Machine-learning estimates, not calculations

tetragonal TiAl3(001)/tetragonal Sr3Ti2O7(001) stack by ML-estimated r2SCAN+rVV10 (remark: this method failed a lab check: work of separation) -> work of separation 2.1 J/m²
trigonal SrSb2O6(11-20)/orthorhombic Al4CO4(110) stack by ML-estimated r2SCAN+rVV10 -> work of separation 2.3 J/m²
Pm-3m RuAl(100) on C2/c LuNbO4(110) by ML-estimated r2SCAN+rVV10 (remark: this method failed a lab check: work of separation) -> work of separation 1.7 J/m²
hexagonal NbAu2(10-11)/cubic ScAuSn(110) stack by ML-estimated r2SCAN+rVV10 (remark: this method failed a lab check: work of separation) -> work of separation 2.9 J/m²
rhombohedral GeTe(11-20)/cubic PbSe(100) stack by ML-estimated r2SCAN+rVV10 -> work of separation 0.4 J/m²
rhombohedral Bi(0001)/trigonal CaMg2As2(10-11) stack by ML-estimated r2SCAN+rVV10 (remark: this method failed a lab check: work of separation) -> work of separation 0.4 J/m²
cubic PmPo(100)/cubic PbSe(111) stack by ML-estimated r2SCAN+rVV10 (remark: this method failed a lab check: work of separation) -> work of separation 0.8 J/m²
orthorhombic TiSi(001)/tetragonal W5Si3(110) stack by ML-estimated r2SCAN+rVV10 -> work of separation 3.8 J/m²
I4/m Nb5Se4(100) on C2/m TaAs2(20-1) by ML-estimated r2SCAN+rVV10 -> work of separation 0.7 J/m²
bcc Nb(110)/tetragonal BaO2(001) stack by ML-estimated r2SCAN+rVV10 (remark: this method failed a lab check: work of separation) -> work of separation 5.6 J/m²
Sc(0001) on Ta2C(01−12) (anti-CdI2 structure) by ML-estimated r2SCAN+rVV10 (remark: this method has passed no lab check, and failed one on pairs that react) -> work of separation 3.6 J/m²
orthorhombic Cs2S3(010)/cubic SrTiO3(100) stack by ML-estimated r2SCAN+rVV10 -> work of separation 0.6 J/m²
cubic SnF3(100)/tetragonal BaZrN2(001) stack by ML-estimated r2SCAN+rVV10 -> work of separation 0.7 J/m²
fcc Cu(110)/GaSe(0001) [P6_3/mmc] stack by ML-estimated r2SCAN+rVV10 (remark: this method failed a lab check: work of separation) -> work of separation 0.7 J/m²
bcc Ta(100)/cubic SrS(100) stack by ML-estimated r2SCAN+rVV10 (remark: this method failed a lab check: work of separation) -> work of separation 1.1 J/m²
tetragonal Sn(101)/bcc Cs(110) stack by ML-estimated r2SCAN+rVV10 -> work of separation 0.8 J/m²